Surrogate-model predictions

{"compound": "cubic Y2O3", "system": "Ni(Y)-K(i) complex", "method": "estimated HSE06", "binding energy (positive if they attract) (Ni_Y(-1) + K_i(+1) → Ni_Y–K_i(0)) [eV]": 0.84}
{"compound": "quartz (SiO2)", "space_group": "P3221, no. 154", "system": "Ge(Si)-P(O) complex", "method": "ML-estimated HSE06", "remark": "shallow levels aren't counted", "transition level above valence band (0/-1) [eV]": 3.9}
{"compound": "zircon-type HfSiO4", "space_group": "I41/amd, no. 141", "system": "diffusion of interstitial Bi, singly negative", "method": "ML-estimated r²SCAN", "migration barrier [eV]": 0.54}
{"compound": "bixbyite In2O3", "system": "N(O)-S(O) complex", "method": "surrogate HSE06", "remark": "shallow levels aren't counted", "transition level below conduction band (+1/-1) [eV]": 0.17}
{"compound": "α-SnO", "space_group": "P4/nmm, no. 129", "system": "V(O)-Fe(i) complex", "method": "ML-estimated HSE06", "binding energy (positive if they attract) (v_O(0) + Fe_i(+2) → v_O–Fe_i(+2)) [eV]": 1.03}
{"compound": "zinc-blende GaAs", "space_group": "F-43m", "system": "Mg on Ga's site next to interstitial N", "method": "surrogate HSE06", "binding energy (positive if they attract) (Mg_Ga(-1) + N_i(-1) → Mg_Ga–N_i(-2)) [eV]": -0.06}
{"compound": "fluorite-type CaF2", "space_group": "Fm-3m, no. 225", "system": "vacancy-mediated S diffusion on the F sublattice, doubly negative", "method": "ML-predicted r²SCAN", "migration barrier [eV]": 2.91}
{"compound": "α-Al2O3", "space_group": "R-3c", "system": "P on Al's site next to Y on Al's site", "method": "ML-predicted HSE06", "binding energy (positive if they attract) (P_Al(+2) + Y_Al(0) → P_Al–Y_Al(+2)) [eV]": 0.31}
{"compound": "tungstenite (WS2)", "space_group": "P63/mmc, no. 194", "system": "F(S)-Mo(W) complex", "method": "ML-predicted HSE06", "remark": "shallow levels aren't counted", "transition level above valence band (0/-1) [eV]": 1.34}
{"compound": "HfZrO4", "space_group": "Pc, no. 7", "system": "Ge(Zr)-O(i) complex, alloy in an ordered configuration", "method": "estimated HSE06", "binding energy (positive if they attract) (Ge_Zr(-2) + O_i(-2) → Ge_Zr–O_i(-4)) [eV]": 0.19}
{"compound": "beta-Si3N4", "space_group": "P63/m, no. 176", "system": "C(Si)-Y(Si) complex", "method": "ML-HSE06", "remark": "shallow levels aren't counted", "transition level above valence band (-2/-3) [eV]": 4.72}
{"compound": "tetragonal ZrO2", "space_group": "P42/nmc, no. 137", "system": "diffusion of interstitial C, net charge 0", "method": "ML-estimated HSE06", "migration barrier [eV]": 1.97}
{"compound": "zinc blende ZnSe", "space_group": "F-43m, no. 216", "system": "C(Se)-Te(Se) complex", "method": "ML-HSE06", "remark": "shallow levels aren't counted", "transition level above valence band (0/-1) [eV]": 0.86}
{"compound": "zinc blende InP", "system": "Cd(In)-Na(In) complex", "method": "ML-estimated HSE06", "binding energy (positive if they attract) (between neutral defects) [eV]": 0.46}
{"compound": "diamond (C)", "system": "Al(C)-Cu(i) complex", "method": "ML-HSE06", "binding energy (positive if they attract) (Fermi level at the conduction band's bottom) [eV]": -0.1}
{"compound": "HfO2", "space_group": "Pca21, no. 29", "system": "La(Hf)-Cu(i) complex", "method": "surrogate HSE06", "remark": "shallow levels aren't counted", "transition level above valence band (0/-2) [eV]": 4.98}
{"compound": "diamond cubic Si", "space_group": "Fd-3m, no. 227", "system": "Mg(Si)-Ni(i) complex", "method": "ML-HSE06", "binding energy (positive if they attract) (between neutral defects) [eV]": 1.2}
{"compound": "4H-SiC", "system": "P(C)-Sn(Si) complex", "method": "ML-estimated HSE06", "binding energy (positive if they attract) (P_C(+1) + Sn_Si(0) → P_C–Sn_Si(+1)) [eV]": -0.24}
{"compound": "2H-MoS2", "system": "In(Mo)-N(S) complex", "method": "surrogate HSE06", "binding energy (positive if they attract) (Fermi level at the valence band's top) [eV]": 0.26}
{"compound": "CuAu-I ordered InGaAs2", "space_group": "P-4m2", "system": "C on As's site next to interstitial F, an ordered alloy", "method": "ML-predicted HSE06", "binding energy (positive if they attract) (C_As(-1) + F_i(+1) → C_As–F_i(0)) [eV]": 0.91}
{"compound": "wurtzite GaN", "space_group": "P63mc, no. 186", "system": "P(N)-Sr(Ga) complex", "method": "surrogate HSE06", "binding energy (positive if they attract) (P_N(0) + Sr_Ga(+1) → P_N–Sr_Ga(+1)) [eV]": 0.63}
{"compound": "zinc blende ZnTe", "space_group": "F-43m, no. 216", "system": "vacancy-mediated Sn diffusion on the Zn sublattice, doubly negative", "method": "ML-estimated HSE06", "migration barrier [eV]": 1.48}
{"compound": "β-Ga2O3", "system": "Ag(Ga)-Li(Ga) complex", "method": "surrogate HSE06", "remark": "shallow levels aren't counted", "transition level below conduction band (0/-1) [eV]": 2.48}
{"compound": "NiSi", "space_group": "Pnma", "system": "Hf migration by the vacancy mechanism, orthorhombic, on Ni's site, paired with a vacancy of Ni", "method": "ML-predicted r²SCAN", "migration barrier [eV]": 2.35}
{"compound": "alpha-Ge", "system": "Te(Ge)-Zn(Ge) complex", "method": "ML-HSE06", "binding energy (positive if they attract) (Te_Ge(+2) + Zn_Ge(-2) → Te_Ge–Zn_Ge(0)) [eV]": 1.45}
{"compound": "zircon-type ZrSiO4", "system": "Be(Si)-N(O) complex", "method": "ML-HSE06", "binding energy (positive if they attract) (Fermi level at the valence band's top) [eV]": 3.74}
{"compound": "wurtzite ZnO", "space_group": "P63mc, no. 186", "system": "diffusion of interstitial Zr, doubly positive", "method": "surrogate r²SCAN", "migration barrier [eV]": 1.19}
{"compound": "c-BAs", "system": "N(As)-Te(As) complex", "method": "ML-estimated HSE06", "binding energy (positive if they attract) (N_As(0) + Te_As(+1) → N_As–Te_As(+1)) [eV]": 0.21}
{"compound": "rock salt TiN", "space_group": "Fm-3m, no. 225", "system": "vacancy-mediated Br diffusion on the Ti sublattice", "method": "ML-r²SCAN", "migration barrier [eV]": 3.8}
{"compound": "rutile SnO2", "system": "Ge(Sn)-V(O) complex", "method": "estimated HSE06", "remark": "shallow levels aren't counted", "transition level below conduction band (+2/0) [eV]": 0.38}
{"compound": "wurtzite AlN", "system": "Cd(Al)-Ti(Al) complex", "method": "ML-estimated HSE06", "remark": "shallow levels aren't counted", "transition level above valence band (-1/-2) [eV]": 5.56}
{"compound": "zinc blende SiGe", "system": "Be(Ge)-Be(Ge) complex, alloy in an ordered configuration", "method": "ML-HSE06", "binding energy (positive if they attract) (Be_Ge(-2) + Be_Ge(-2) + 3 h⁺ → Be_Ge–Be_Ge(-1)) [eV]": -0.23}